Estimates, from a fitted model

# ML-estimated formation energy [eV/atom]
SmSr3 is 0.02
KHg2IO2F6 is -1.58
KBiAs is -0.36
NaPS3 is -0.71
Cs2Rb3YAgF9 is -3.07
SmRhS3 is -1.43
Ga4H2MnSe8 is -0.65
Ti2NbO6 is -3.12
Cl2O3 (dichlorine trioxide) is 0.01
BiNiCa3 is -0.56
CrSbCl6 is -1.16
Cu0.58In0.1164Sb0.0036Sn0.3 is -0.05
CsScH2NO5 is -1.62
La4Zn5 is -0.32
Cu2MoO4 is -1.35
LaAl0.12Ni4.88 is -0.27
PrW2 is 0.16
BeAs4Se7 is -0.25
CaO6 is -0.84
Mg2B is -0.09
SrZn is -0.19
HfAg2 is -0.10
Ca2InAsO6 is -2.51
Rb2PdCl4 is -1.65